These calculated values have been blurred a little, so none is exact

approximate hybrid DFT (HSE06) run on Si, phosphorus–zinc complex (P_Si–Zn_Si) finished: binding energy (positive if they attract) (P_Si(+1) + Zn_Si(-2) → P_Si–Zn_Si(-1)) = 1.02 eV
approximate hybrid DFT (HSE06) run on 2H-WS2 [P63/mmc], O on S's site next to interstitial H finished: binding energy (positive if they attract) (between neutral defects) = 0.15 eV
approximate hybrid DFT (HSE06) run on Ge, fluorine–fluorine complex (F_i–F_i) finished: binding energy (positive if they attract) (between neutral defects) = 0.97 eV
approximate hybrid DFT (HSE06) run on ZnTe, chlorine–vacancy complex (Cl_Te–V_Te) (remark: v_Te can rearrange into a lower defect) finished: binding energy (positive if they attract) (Cl_Te(+1) + v_Te(+2) → Cl_Te–v_Te(+3)) = -0.68 eV
approximate hybrid DFT (HSE06) run on AlN, oxygen–yttrium complex (O_N–Y_Al) finished: binding energy (positive if they attract) (Fermi level at the valence band's top) = 0.33 eV
approximate hybrid DFT (HSE06) run on ordered Hf0.5Zr0.5O2 [Pc], silicon–vacancy complex (Si_Hf–V_Hf), modeled as an ordered alloy (remark: Si_Hf–v_Hf(-4) may not be converged; v_Hf can rearrange into a lower defect) finished: binding energy (positive if they attract) (Si_Hf(0) + v_Hf(-4) → Si_Hf–v_Hf(-4)) = 1.09 eV
approximate hybrid DFT (HSE06) run on GaAs, carbon–nitrogen complex (C_As–N_As) finished: binding energy (positive if they attract) (C_As(-1) + N_As(0) → C_As–N_As(-1)) = -0.63 eV
approximate hybrid DFT (HSE06) run on cubic BAs, beryllium–vacancy complex (Be_B–V_As) (remark: Be_B–v_As(-1) can rearrange into a lower defect; Be_B–v_As can rearrange into a lower defect; v_As(0) can rearrange into a lower defect) finished: binding energy (positive if they attract) (Be_B(-1) + v_As(0) → Be_B–v_As(-1)) = 1.31 eV
approximate hybrid DFT (HSE06) run on ZnO, indium–nitrogen complex (In_Zn–N_O) finished: binding energy (positive if they attract) (In_Zn(+1) + N_O(-1) → In_Zn–N_O(0)) = 0.61 eV
approximate hybrid DFT (HSE06) run on 2H-MoS2 [P63/mmc], phosphorus–phosphorus complex (P_S–P_S) (remark: P_S–P_S(0) has its parts in two layers) finished: binding energy (positive if they attract) (between neutral defects) = 0.32 eV
approximate hybrid DFT (HSE06) run on HfSiO4 [I41/amd], lanthanum–vacancy complex (La_Hf–V_O) finished: binding energy (positive if they attract) (between neutral defects) = 3.22 eV
approximate hybrid DFT (HSE06) run on 4H-SiC, oxygen–titanium complex (O_C–Ti_Si) finished: binding energy (positive if they attract) (O_C(0) + Ti_Si(0) → O_C–Ti_Si(0)) = 1.34 eV
approximate hybrid DFT (HSE06) run on α-quartz GeO2 [P3121], Hf on Ge's site next to a vacancy of Ge (remark: v_Ge can rearrange into a lower defect) finished: binding energy (positive if they attract) (Hf_Ge(0) + v_Ge(-1) → Hf_Ge–v_Ge(-1)) = 2.33 eV
approximate hybrid DFT (HSE06) run on GaN, phosphorus–vacancy complex (P_N–V_Ga) (remark: P_N–v_Ga can rearrange into a lower defect) finished: binding energy (positive if they attract) (P_N(0) + v_Ga(-3) → P_N–v_Ga(-3)) = 1.07 eV
approximate hybrid DFT (HSE06) run on baddeleyite-type HfO2, aluminum–nitrogen complex (Al_Hf–N_O) finished: binding energy (positive if they attract) (Al_Hf(-1) + N_O(+4) → Al_Hf–N_O(+3)) = 3.18 eV
approximate hybrid DFT (HSE06) run on monoclinic ZrO2 [P21/c], Ge on Zr's site next to Y on Zr's site finished: binding energy (positive if they attract) (Ge_Zr(+1) + Y_Zr(-1) → Ge_Zr–Y_Zr(0)) = 0.68 eV
approximate hybrid DFT (HSE06) run on β-Ga2O3, magnesium–vacancy complex (Mg_Ga–V_Ga) (remark: Mg_Ga–v_Ga(+1) can rearrange into a lower defect; the host may rearrange around Mg_Ga–v_Ga(+1); Mg_Ga–v_Ga can rearrange into a lower defect; v_Ga(+1) can rearrange into a lower defect; the host may rearrange around v_Ga(+1); v_Ga can rearrange into a lower defect) finished: binding energy (positive if they attract) (Mg_Ga(0) + v_Ga(+1) → Mg_Ga–v_Ga(+1)) = 0.86 eV
approximate hybrid DFT (HSE06) run on tetragonal SrTiO3 [I4/mcm], Na on Sr's site next to a vacancy of O (remark: sensitive to the host's soft mode; the perfect host can distort, which the reference lacks) finished: binding energy (positive if they attract) (between neutral defects) = 2.95 eV
approximate hybrid DFT (HSE06) run on BN [F-43m], carbon–silicon complex (C_N–Si_B) finished: binding energy (positive if they attract) (between neutral defects) = 5.51 eV
approximate hybrid DFT (HSE06) run on cubic Y2O3 [Ia-3], nitrogen–silicon complex (N_O–Si_Y) finished: binding energy (positive if they attract) (N_O(-1) + Si_Y(+1) → N_O–Si_Y(0)) = 0.84 eV
approximate hybrid DFT (HSE06) run on rhombohedral LaAlO3 [R-3c], Mg on Al's site next to Sr on La's site (remark: the host may rearrange around Mg_Al–Sr_La(+1)) finished: binding energy (positive if they attract) (Mg_Al(+1) + Sr_La(0) → Mg_Al–Sr_La(+1)) = -0.06 eV
approximate hybrid DFT (HSE06) run on hexagonal La2O3 [P-3m1], Y on La's site next to Y on La's site (remark: a level of Y_La(-1) may be missing) finished: binding energy (positive if they attract) (Y_La(-1) + Y_La(0) → Y_La–Y_La(-1)) = -0.13 eV
approximate hybrid DFT (HSE06) run on alpha-Al2O3 [R-3c], carbon–germanium complex (C_O–Ge_Al) (remark: C_O–Ge_Al(+3) has rearranged away from the named sites) finished: binding energy (positive if they attract) (C_O(+2) + Ge_Al(+1) → C_O–Ge_Al(+3)) = 0.48 eV
approximate hybrid DFT (HSE06) run on AlAs, beryllium–tellurium complex (Be_Al–Te_As) finished: binding energy (positive if they attract) (Fermi level at mid-gap) = 0.42 eV
approximate hybrid DFT (HSE06) run on α-quartz SiO2, aluminum–arsenic complex (Al_Si–As_Si) finished: binding energy (positive if they attract) (Al_Si(-1) + As_Si(-1) → Al_Si–As_Si(-2)) = -0.95 eV
approximate hybrid DFT (HSE06) run on zincblende ZnS [F-43m], aluminum–hydrogen complex (Al_Zn–H_i) finished: binding energy (positive if they attract) (Fermi level at mid-gap) = -0.08 eV
approximate hybrid DFT (HSE06) run on CdTe, silver–vacancy complex (Ag_Cd–V_Cd) (remark: Ag_Cd–v_Cd(-3) is lower with its parts further apart; Ag_Cd–v_Cd can rearrange into a lower defect) finished: binding energy (positive if they attract) (Ag_Cd(-1) + v_Cd(-2) → Ag_Cd–v_Cd(-3)) = -0.75 eV
approximate hybrid DFT (HSE06) run on InGaZnO4 [P2/m], W on In's site next to a vacancy of Zn, an ordered alloy (remark: the host may rearrange around v_Zn(0)) finished: binding energy (positive if they attract) (between neutral defects) = 4.95 eV
approximate hybrid DFT (HSE06) run on bixbyite In2O3, fluorine–molybdenum complex (F_O–Mo_In) finished: binding energy (positive if they attract) (F_O(+1) + Mo_In(+1) → F_O–Mo_In(+2)) = -0.46 eV
approximate hybrid DFT (HSE06) run on zircon-type ZrSiO4, phosphorus–vacancy complex (P_Si–V_O) finished: binding energy (positive if they attract) (P_Si(+1) + v_O(+2) → P_Si–v_O(+3)) = -1.17 eV
approximate hybrid DFT (HSE06) run on diamond (C), magnesium–silicon complex (Mg_C–Si_C) finished: binding energy (positive if they attract) (Mg_C(0) + Si_C(0) → Mg_C–Si_C(0)) = 2.61 eV
approximate hybrid DFT (HSE06) run on anatase TiO2, yttrium–yttrium complex (Y_Ti–Y_Ti) (remark: the host may rearrange around Y_Ti–Y_Ti(+1); the host may rearrange around Y_Ti(+1)) finished: binding energy (positive if they attract) (Y_Ti(0) + Y_Ti(+1) → Y_Ti–Y_Ti(+1)) = 0.32 eV